crystal & space group & theory & shear modulus G [GPa] \\
\hline
GeBi2Sb2Te7 & P-3m1 & ML-r2SCAN+rVV10 & 20.4 \\
C14H14N2NiO5S2 & P-1 & ML-r2SCAN+rVV10 & 8.1 \\